Machine-learning estimates, not calculations

| crystal | symmetry | system | theory | result |
|---|---|---|---|---|
| polar orthorhombic HfO2 | Pca21 | complex formed by W replacing Hf and Y replacing Hf | ML-HSE06 | binding energy (positive if they attract) (W_Hf(-6) + Y_Hf(-1) → W_Hf–Y_Hf(-7)) -0.53 eV |
| 4H-SiC | P63mc | Be on Si's site next to N on Si's site | estimated HSE06 | binding energy (positive if they attract) (Be_Si(0) + N_Si(+1) → Be_Si–N_Si(+1)) 0.65 eV |
| baddeleyite (ZrO2) | - | complex formed by Y replacing Zr and C in an interstitial position | ML-predicted HSE06 | binding energy (positive if they attract) (Y_Zr(-1) + C_i(+4) → Y_Zr–C_i(+3)) 1.15 eV |
| zinc oxide ZnO | - | complex formed by In replacing Zn and Cu in an interstitial position | ML-predicted HSE06 | binding energy (positive if they attract) (In_Zn(+1) + Cu_i(+2) → In_Zn–Cu_i(+3)) -1.1 eV |
| Si | - | complex formed by the vacancy and C in an interstitial position | surrogate HSE06 | binding energy (positive if they attract) (v_Si(-1) + C_i(0) → v_Si–C_i(-1)) 3 eV |
| bixbyite In2O3 | - | complex formed by Li replacing In and Cu in an interstitial position | surrogate HSE06 | binding energy (positive if they attract) (Li_In(-2) + Cu_i(+1) → Li_In–Cu_i(-1)) 1.91 eV |